According to ML-r²SCAN with HSE06 band edges, Fe replacing Al in AlCa3N3 in P2_1/c (remark: further charges may be stable) has a (+/0) donor level above the valence band of 1.26 eV.
At the ML-r²SCAN with HSE06 band edges level, interstitial H in Sr2BiV3O11 in P-1 (remark: further charges may be stable) shows a (+/0) donor level above the valence band of 2.71 eV.
At the ML-hybrid DFT (HSE06) level, interstitial Hf in HfSe2 in P-3m1 (remark: further charges may be stable) shows a (+/0) donor level above the valence band of 1.15 eV.
According to ML-DD-RSH-CAM, As vacancy in MgBeSn2SbAs3 in P21 (remark: further charges may be stable) has a (+/0) donor level above the valence band of 0.26 eV.
According to ML-DD-RSH-CAM, a N-site vacancy in C5H4NBr3 in C2/m (remark: further charges may be stable) has a (+/0) donor level above the valence band of 1.55 eV.
According to ML-DD-RSH-CAM, Li replacing Mg in ordered Mg0.125Zn0.875O in P3m1 (remark: further charges may be stable) has a (+/0) donor level above the valence band of 0.98 eV.
At the ML-r²SCAN+rVV10 with HSE06 band edges level, a Te antisite on the Cd site in ordered Hg0.25Cd0.75Te in Pmn2_1 (remark: further charges may be stable) shows a (+/0) donor level above the valence band of 0.35 eV.
According to ML-DD-RSH-CAM, O vacancy in RbTaO3 in C2/m (remark: further charges may be stable) has a (+/0) donor level above the valence band of 5.42 eV.